However they are worded, all statements below give machine-learned estimates of the named method's results, not calculations or measurements. Some random noise has been added.

The ML-estimated DFT-HSE06 prediction for the incremental interstitial binding energy of silicon-I containing one Hf atom in an interstitial position attached to a single N3V defect (remark: all defects neutral) is 2.41 eV.
For a system consisting of Cr_i-Fe_i in zinc-blende Si0.5Ge0.5 (ordered mixed crystal), the ML-estimated DFT-HSE06 Eb (neutral pair from neutral constituents, positive = bound) is about 1.4 eV.
Density functional theory with ML-estimated DFT-HSE06 puts the binding energy (positive if they attract) (between neutral defects) for W_Zn-N_Te in TeZn at 3.17 eV.
For the binding energy (positive if they attract) (between neutral defects) for a complex of Si-site Li and Si-site Mg (LiSi–MgSi) in zinc-blende SiGe (F4̄3m, ordered alloy structure), the ML-estimated DFT-HSE06 value is 1.2 eV.
If ML-estimated r2SCAN+rVV10 is used for the Sn(100)/matlockite-structured LaOBr(001) interface with Al at 1/4 monolayer coverage (remark: this method failed a lab check: a work of adhesion's change between two substrates), the resulting interfacial work of separation is 0.36 J m⁻².
For a vacancy whose nearest neighbours include three Te in Si with one Hf atom in an interstitial position attached (remark: all defects neutral), the binding energy of the added interstitial expected from ML-estimated DFT-HSE06 is 0.85 eV.
The ML-estimated DFT-HSE06 data give the E_bind (neutral defects, energy released on pairing) for Ca on Ga's site next to interstitial Nb in wurtzite GaN (P63mc) as 3.9 eV.
If ML-estimated DFT-HSE06 is used for interstitial Sc next to interstitial Ta in alpha-Al2O3 (R-3c), the resulting binding energy Eb for neutral pair from neutral constituents (positive means attraction) is about 1.4 eV.
Result for the S_O–C_i complex in rutile TiO2, ML-estimated DFT-HSE06 level, association energy (positive if bound) for neutral pair from neutral constituents: about 0.5 eV.
If ML-estimated DFT-r2SCAN is used for an extra Hf atom between lattice sites at the junction of Pt and Ge(111) (remark: an idealized interface), the resulting best-site segregation energy (interface minus semiconductor interior) is about -3.6 eV.
The value we adopt for the ML-estimated DFT-r2SCAN interfacial work of separation (both surfaces relaxed, impurity retained by the one that binds it more strongly) of Li(110) on N-terminated ε-Fe2N-structured Ta2N(-12-11) with 9.8e14 H atoms per square centimetre where the two meet (remark: not checked against measurements) is 2.36 J m⁻².
The predicted energy of segregation (dopant at the optimal interface site minus dopant in the semiconductor) for substitutional Ge on the Si site sitting between the CaGe film and the Si(001) surface (remark: an idealized interface), using ML-estimated DFT-r2SCAN, is 0.0 eV.
